These notes report only estimates from a machine-learned model of what the named methods would give, not calculations or measurements. Some random noise has been added.

With exchange and correlation described by ML-predicted HSE06, the defect binding energy (pair and separate parts all uncharged, positive means bound) for substitutional C on the Ga site next to a single S interstitial in β-Ga2O3 is 2.8 eV.
What does ML-predicted HSE06 give for the neutral complex binding energy of Hf0.5Zr0.5O2 in hafnia's polar orthorhombic form, with Hf and Zr in alternate (001) planes with a single Ag atom replacing Zr sitting right next to one P atom in place of a host Hf atom? 4.3 eV.
Applied to an overlayer of Au(111) on baryte-type BaSO4(100) with S at a coverage of 0.60 ML at the buried interface (remark: this method failed a lab check: a work of adhesion's change between two substrates), ML-predicted r2SCAN+rVV10 gives the separation energy per unit area (after relaxation, impurity kept on the side that minimizes the energy) as 0.26 J/m2.
The entry for fluorite CeO2 with an extra Na atom between lattice sites sitting right next to the V_Ce defect (remark: all defects neutral) records the ML-predicted HSE06 defect-defect binding energy as about 5.0 eV.
In the ML-predicted HSE06 description of Cl at a site normally held by Si in the first coordination shell of vanadium at an interstitial site in silicon, the pair stabilization energy (energy saved by combining two neutral defects into a neutral complex) is 2.04 eV.
The binding energy (energy released when two neutral defects form a neutral pair) obtained with ML-predicted HSE06 for the F_O substitutional defect in the first coordination shell of one Sc atom in place of a host Zr atom in Hf0.5Zr0.5O2 in hafnia's polar orthorhombic form, with Hf and Zr in alternate (001) planes is 5.3 eV.
As for B-ended ZrB2(0001) (aluminium diboride structure) covered first with 7.7 atoms of Ti per square nanometre and then with Ru(0001) (remark: this method has passed no lab check, and failed one on pairs that react), the work of separation (relaxed, with the impurity staying on whichever surface gives the lower energy) with ML-predicted r2SCAN+rVV10 comes out at about 5.28 J/m2.
The ML-predicted HSE06 defect binding energy (pair and separate parts all uncharged, positive means bound) for the 1NN complex of a vacancy on the B sublattice with La substituting for B in zinc-blende BAs is 2.92 eV.
Based on ML-predicted r2SCAN, the bulk-to-interface transfer energy (dopant energy at the best interface site minus that in the semiconductor) for substitutional Mg on the Si site where Sn (white tin) meets Si(111) (remark: an idealized interface) is estimated at -1.77 eV.
Next is one Li atom in an interstitial position in the interfacial region of amorphous Al0.5Ca0.5O0.91N0.23/Si3Ge(001) (remark: an idealized interface; a learned potential made the glass), where ML-predicted r2SCAN puts the dopant segregation energy (positive if the dopant prefers the semiconductor interior to every interface site) at -0.8 eV.
